However they are worded, all statements below give machine-learned estimates of the named method's results, not calculations or measurements. Some random noise has been added.

If estimated HSE06 is used for Au at an interstitial site directly beside one Ag atom in an interstitial position in GaSb, the resulting neutral-pair binding energy is 0.7 eV.
The estimated HSE06 prediction for the defect-defect binding energy of N at a site normally held by As next to an extra vanadium atom between lattice sites in zinc-blende AlAs (remark: all defects neutral) is 0.6 eV.
If you need the interstitial trapping energy for interstitial Cu bound to the Bi2V complex in germanium (remark: all defects neutral), estimated HSE06 gives about 2.34 eV.
The estimated r2SCAN value of the segregation energy for an interstitial Ni atom at the junction of Hf3Si2 (U3Si2 type) and Si(111) (remark: an idealized interface) is -1.6 eV.
Question: For the ErSi/Ge(001) interface with Zn substituting for Ge (remark: an idealized interface), what is the solute segregation energy (energy with the dopant at its preferred interface site less that with it in the semiconductor) in estimated r2SCAN? Answer: -1.3 eV.
